# Learned estimates of DFT results for possibly hypothetical materials (not calculations)

[ML-DFT-HSE06] CsC₆HO₄Cl₂·2H₂O (P2₁/c): predicted band gap E_g = 1.98 eV
[ML-r2SCAN+rVV10] BiRuF7 (C2/m): predicted band gap E_g = 0.82 eV
[ML-r2SCAN+rVV10] Mg₃Ta₆Te₁₁ (P-1): enthalpy of formation = -0.54 eV atom⁻¹
[ML-DFT-r2SCAN] Ba₂Hf₃Si₃O₁₄ (P-1): predicted band gap E_g = 5.50 eV
[ML-HSE06 + SOC] AlAs₁₋ₓSbₓ (x = 0.1875)–InₓGa₁₋ₓP (x = 0.5625) heterointerface, pseudomorphic on AlAs₀.₃₇₅Sb₀.₆₂₅(001) (remark: this method failed a lab check): ΔE_v (AlAs₀.₈₁₂₅Sb₀.₁₈₇₅ relative to In₀.₅₆₂₅Ga₀.₄₃₇₅P) = 0.04 eV
[ML-DFT-r2SCAN] SrAgZn2 (R3m), neutral Zn vacancy, Zn-rich: defect formation enthalpy ΔH_f = 0.82 eV
[ML-r2SCAN with HSE06 band edges] TaPd₂/AlGaN₂ (0001) metal-semiconductor junction (remark: this method failed a lab check): electron barrier height = 1.40 eV
[ML-DFT-r2SCAN] TiNbN2 (R-3m): bulk resistivity at room temperature = 24.0 μΩ cm